Rough figures, taken from calculations and perturbed at random.

Our approximate HSE06 estimate of the metastable charge-state transition level (−3/−2) under the CBM for a magnesium–silicon defect pair (Mg_Hf–Si_Hf) in ordered Hf0.5Zr0.5O2 (#7, ordered mixed crystal) is about 0.15 eV.
Approximate HSE06 metastable charge-state transition level (0/+1) under the CBM for an arsenic–phosphorus defect pair (As_Si–P_Si) in α-quartz silicon(IV) oxide (remark: the host may rearrange around As_Si–P_Si(0)): about 5.32 eV.
For S on P's site next to S on P's site in zinc-blende GaP (F-43m) (remark: the host may rearrange around S_P–S_P(0)), approximate HSE06 gives the metastable charge-state transition level (0/+1) under the CBM as 1.2 eV.
For reference, the approximate HSE06 metastable charge-state transition level (+6/+7) under the CBM for N on O's site next to a vacancy of O in HfZrO4 (Pc, an ordered alloy) (remark: the host may rearrange around N_O–v_O(+7); N_O–v_O(+7) may not be converged; a level of N_O–v_O may be missing) is 4.9 eV.
Approximate HSE06 puts the metastable charge-state transition level (+1/+2) under the CBM for a carbon–copper defect pair (C_O–Cu_i) in baddeleyite-type hafnium(IV) oxide (remark: a level of C_O–Cu_i may be missing) at about 3.1 eV.
Turning to C on O's site next to Y on Hf's site in monoclinic HfO2 (P21/c), the approximate HSE06 metastable charge-state transition level (−2/−1) under the CBM amounts to 1.91 eV.
The approximate HSE06 functional places the metastable charge-state transition level (+2/+3) under the CBM for an aluminum–vacancy defect pair (Al_Zn–Vac_Se) in zinc-blende ZnSe at about 1.27 eV.
